Machine-learning estimates, not calculations

ML-r2SCAN+rVV10 gives Ba3Nb2O8 (01-12) [R-3m] covered by rubidium auride (110) [Pm-3m] a work of separation of 0.71 J/m². ML-r2SCAN+rVV10 gives Ti6O (10-10) [P-31c] covered by nickel (100) [Fm-3m] a work of separation of 4.96 J/m². ML-r2SCAN+rVV10 predicts that P213 RhSi(110) on Fm-3m Li3Sb(110) (remark: this method failed a lab check: work of separation) has a work of separation of 1.6 J/m². ML-r2SCAN+rVV10 predicts that argon (100) [Fm-3m] covered by Pt6Si5 (001) [P2_1/m] (remark: this method failed a lab check: work of separation) has a work of separation of 0.21 J/m². ML-r2SCAN+rVV10 predicts that P6/mmm YSi2(10-10) on Im-3m Li(100) has a work of separation of 1.65 J/m². ML-r2SCAN+rVV10 gives Pnma CoB(210) on Fm-3m CaF2(110) (remark: this method failed a lab check: work of separation) a work of separation of 0.65 J/m². ML-r2SCAN+rVV10 gives titanium dioxide (101) [P4_2/mnm] covered by TbHg (111) [Pm-3m] (remark: this method failed a lab check: work of separation) a work of separation of 2.87 J/m². ML-r2SCAN+rVV10 gives P4/mmm FePt(101) on R-3c GaF3(10-14) (remark: this method failed a lab check: work of separation) a work of separation of 1.04 J/m².